ML estimates for possibly hypothetical materials (not first-principles results):

When trigonal Fe3B7O13Cl boracite (300 K) is calculated with ML-r2SCAN+U, the isotopically pure lattice thermal conductivity is 9.9 W/(m K). When CaGa10O16 (#160) is calculated with ML-r²SCAN, the mean lattice thermal conductivity with one isotope of each element at 300 K by the Boltzmann equation in r2SCAN is 4.0 W/(m K). We ran ML-r²SCAN on K4BeP14 (#1) (temperature: 300) and found that its mean lattice thermal conductivity with one isotope of each element at 300 K by the Boltzmann equation in r2SCAN is 0.33 W/(m K). When BaRa7H12Cl4 (#164) (300 K) is calculated with ML-r²SCAN, the isotopically pure lattice thermal conductivity is 2.13 W/(m K). We ran ML-r2SCAN+rVV10 on TbBiTe3 (#160) (300 K) and found that its isotopically pure lattice thermal conductivity is 2.19 W/(m K). When YCuS2 (#62) (300 K) is calculated with ML-r²SCAN, the isotopically pure lattice thermal conductivity is 1.80 W/(m K). When La2ScVS6 (#14) (300 K) is calculated with ML-r²SCAN, the isotopically pure lattice thermal conductivity is 2.26 W/(m K). When SrFeRhO6 (#5) (300 K) is calculated with ML-r2SCAN+U, the isotopically pure lattice thermal conductivity is 5.4 W/(m K). When RbBr (#221) (300 K) is calculated with ML-r2SCAN+rVV10, the isotopically pure lattice thermal conductivity is 1.29 W/(m K). When Sr4Y4AgCu2AuTe6Se6 (#6) (temperature: 300) is calculated with ML-r2SCAN+rVV10, the mean lattice thermal conductivity with one isotope of each element at 300 K by the Boltzmann equation in r2SCAN is 0.64 W/(m K). When CrGdF6 (#148) (300 K) is calculated with ML-r2SCAN+U, the isotopically pure lattice thermal conductivity is 2.60 W/(m K). When LiCdInF6 (P42nm) is calculated with ML-r²SCAN, the mean lattice thermal conductivity with one isotope of each element at 300 K by the Boltzmann equation in r2SCAN is 2.02 W/(m K). When KTb3AuBr6F7 (C2/c) (at 300 K) is calculated with ML-r²SCAN, the isotopically pure lattice thermal conductivity is 0.75 W/(m K). We ran ML-r²SCAN on ZrTeO5 (#4) and found that its mean lattice thermal conductivity with one isotope of each element at 300 K by the Boltzmann equation in r2SCAN is 8.1 W/(m K). We ran ML-r2SCAN+rVV10 on SrPbS2 (#71) (300 K) and found that its isotopically pure lattice thermal conductivity is 2.50 W/(m K). We ran ML-r²SCAN on Ga2CS (#122) and found that its mean lattice thermal conductivity with one isotope of each element at 300 K by the Boltzmann equation in r2SCAN is 30.2 W/(m K). When RbGaI4 (#52) (300 K) is calculated with ML-r2SCAN+rVV10, the isotopically pure lattice thermal conductivity is 0.267 W/(m K). When Hg2CdMgSe4 (#111) (temperature: 300) is calculated with ML-r2SCAN+rVV10, the mean lattice thermal conductivity with one isotope of each element at 300 K by the Boltzmann equation in r2SCAN is 0.65 W/(m K). When ordered Ti0.25Hf0.75O2 (#65) (temperature: 300) is calculated with ML-r²SCAN, the mean lattice thermal conductivity with one isotope of each element at 300 K by the Boltzmann equation in r2SCAN is 9.6 W/(m K). We ran ML-r2SCAN+rVV10 on Ba3Nb2ZnGa2Te12 (#2) and found that its mean lattice thermal conductivity with one isotope of each element at 300 K by the Boltzmann equation in r2SCAN is 0.53 W/(m K). When Tl3SbSe4 (R3c) is calculated with ML-r2SCAN+rVV10, the mean lattice thermal conductivity with one isotope of each element at 300 K by the Boltzmann equation in r2SCAN is 0.312 W/(m K). We ran ML-r²SCAN on Li6TeO6 (R-3) (at 300 K) and found that its isotopically pure lattice thermal conductivity is 4.0 W/(m K). We ran ML-r²SCAN on LaLuO3 (#167) (300 K) and found that its isotopically pure lattice thermal conductivity is 2.16 W/(m K). When Ba2AgYO4 (#123) is calculated with ML-r²SCAN, the mean lattice thermal conductivity with one isotope of each element at 300 K by the Boltzmann equation in r2SCAN is 2.94 W/(m K).